ML-DFT-r2SCAN gives AgB12RhZn(001) (I41/a) an ionization potential of 4.79 eV. ML-r2SCAN+rVV10 gives the (011) surface of PF3 (Cmc21) an ionization potential of 7.96 eV. ML-r2SCAN+rVV10 gives Ge8S24Si3Zr(100) (C2) an ionization potential of 6.15 eV. ML-DFT-r2SCAN gives the (011) surface of Ba2PuO3N (Immm) an ionization potential of 2.46 eV. ML-DFT-r2SCAN gives Ba3O9Sc4(12-30) (P63/m) an ionization potential of 4.42 eV. ML-r2SCAN+rVV10 gives As4Se8Si(100) (F-43m) an ionization potential of 5.22 eV. ML-DFT-r2SCAN predicts that InO3U(10-10) (R-3) has an ionization potential of 3.96 eV. ML-r2SCAN+U gives the (0001) surface of Pb2HfO4 (R-3m) an ionization potential of 4.81 eV. ML-DFT-r2SCAN gives Al3InMg2N6Sr(20-1) (C2/m) an ionization potential of 3.62 eV. ML-DFT-r2SCAN gives the (110) surface of CdSb2O4 (P42/mbc) an ionization potential of 6.26 eV. ML-DFT-r2SCAN predicts that AlLiSe3Zn(100) (P42/mnm) has an ionization potential of 6.17 eV. ML-r2SCAN+U gives Ni2O5Si(10-1) (C2/m) an ionization potential of 6.91 eV.